Surrogate-model predictions

[surrogate r²SCAN+rVV10] ScGe(001) [Cmcm] deposited on TmNiSb(110) [F-43m] (remark: this method failed a lab check: work of separation): work of separation = 2.04 J/m²
[surrogate r²SCAN+rVV10] TaIr3(100) [Pm-3m] deposited on CuAu3(110) [Pm-3m]: work of separation = 4.16 J/m²
[surrogate r²SCAN+rVV10] F-43m LuNiSb(110) on F-43m NbRuSb(110): work of separation = 3.71 J/m²
[surrogate r²SCAN+rVV10] Pm-3m Ti3AlC(110) on R-3c IrF3(10-14) (remark: this method failed a lab check: work of separation): work of separation = 5.87 J/m²
[surrogate r²SCAN+rVV10] TiSi2(010) [Fddd] deposited on FePt(101) [P4/mmm]: work of separation = 3.42 J/m²
[surrogate r²SCAN+rVV10] Mo5Ge3(110) [I4/mcm] deposited on SrO2(001) [I4/mmm] (remark: this method failed a lab check: work of separation): work of separation = 2.98 J/m²